Machine-learning estimates, not calculations

Compound	Space group	System	Functional	Remark	Result
tetragonal rutile stannic oxide	-	Cu(Sn)-Li(Sn)	surrogate hybrid DFT (HSE06)	shallow levels aren't counted	(3-/2-) level relative to the valence band maximum 2 eV
4H-SiC	P63mc	Ba on C's site next to P on C's site	estimated hybrid DFT (HSE06)	shallow levels aren't counted	(2+/3+) level relative to the valence band maximum 0.59 eV
beta-Ga2O3	C2/m	C on Ga's site next to S on O's site	estimated hybrid DFT (HSE06)	shallow levels aren't counted	(3+/5+) level relative to the valence band maximum 1.14 eV
zinc-blende InP	F-43m	interstitial K next to interstitial vanadium (V, which isn't a vacancy)	ML-estimated hybrid DFT (HSE06)	shallow levels aren't counted	(3+/4+) level relative to the valence band maximum 0.03 eV
monoclinic HfO2	P21/c	N on O's site next to interstitial Be	surrogate hybrid DFT (HSE06)	shallow levels aren't counted	(1+/4+) level relative to the valence band maximum 1.02 eV
wurtzite gallium(III) nitride	No. 186	Fe(Ga)-Mn(Ga)	ML-predicted hybrid DFT (HSE06)	shallow levels aren't counted	(0/1+) level relative to the valence band maximum 0.92 eV
2H-tungsten(IV) selenide	No. 194	Cl(Se)-Ga(W)	estimated hybrid DFT (HSE06)	shallow levels aren't counted	(1-/0) level relative to the valence band maximum 0.14 eV
sinoite (disilicon dinitride oxide)	-	Cl(N)-In(Si)	estimated hybrid DFT (HSE06)	shallow levels aren't counted	(3-/1-) level relative to the valence band maximum 6.29 eV
monoclinic ZrO2	P21/c	Be on Zr's site next to In on Zr's site	ML-hybrid DFT (HSE06)	shallow levels aren't counted	(3-/1-) level relative to the valence band maximum 1.83 eV
zinc blende aluminium arsenide	-	Cl(As)-Ti(Al)	ML-hybrid DFT (HSE06)	shallow levels aren't counted	(1-/0) level relative to the valence band maximum 1.97 eV
zinc blende ZnS	No. 216	Mg(Zn)-Zn(i)	estimated hybrid DFT (HSE06)	shallow levels aren't counted	(0/2+) level relative to the valence band maximum 2.41 eV
alpha-quartz germanium oxide	No. 152	Y(Ge)-Cl(i)	ML-estimated hybrid DFT (HSE06)	shallow levels aren't counted	(1-/0) level relative to the valence band maximum 4.11 eV
wurtzite zinc(II) oxide	-	Sr(Zn)-Mn(i)	ML-predicted hybrid DFT (HSE06)	shallow levels aren't counted	(1+/2+) level relative to the valence band maximum 1.61 eV
rutile titania	-	Sn(Ti)-F(i)	ML-estimated hybrid DFT (HSE06)	shallow levels aren't counted	(1-/0) level relative to the valence band maximum 0.67 eV
c-indium sesquioxide	-	Na(In)-F(i)	ML-hybrid DFT (HSE06)	shallow levels aren't counted	(3-/2-) level relative to the valence band maximum 2.06 eV
C-type scandium(III) oxide	-	F(O)-Hf(Sc)	ML-predicted hybrid DFT (HSE06)	shallow levels aren't counted	(0/2+) level relative to the valence band maximum 4.78 eV
w-aluminium nitride	-	W(Al)-Y(Al)	ML-estimated hybrid DFT (HSE06)	shallow levels aren't counted	(2+/3+) level relative to the valence band maximum 1.56 eV
diamond cubic Si	Fd-3m	Pd on Si's site next to Te on Si's site	ML-estimated hybrid DFT (HSE06)	shallow levels aren't counted	(0/1+) level relative to the valence band maximum 0.69 eV
α-quartz SiO2	P3221	Zr on Si's site next to interstitial Fe	ML-estimated hybrid DFT (HSE06)	shallow levels aren't counted	(2-/1-) level relative to the valence band maximum 7.68 eV
α-Al2O3	R-3c	Mg on Al's site next to interstitial F	estimated hybrid DFT (HSE06)	shallow levels aren't counted	(2-/1-) level relative to the valence band maximum 2.47 eV
diamond-cubic Ge	Fd-3m	Zn on Ge's site next to interstitial C	ML-predicted hybrid DFT (HSE06)	shallow levels aren't counted	(1-/0) level relative to the valence band maximum 0.29 eV
zinc-blende GaAs	F-43m	As on Ga's site next to Ti on Ga's site	ML-predicted hybrid DFT (HSE06)	shallow levels aren't counted	(2+/3+) level relative to the valence band maximum 0.06 eV
ZrSiO4	I41/amd	B on Zr's site next to Ga on Zr's site	estimated hybrid DFT (HSE06)	shallow levels aren't counted	(0/1+) level relative to the valence band maximum 0.52 eV
antiferrodistortive strontium titanium oxide	-	Fe(Ti)-P(Ti)	ML-hybrid DFT (HSE06)	shallow levels aren't counted	(3-/1-) level relative to the valence band maximum 3.37 eV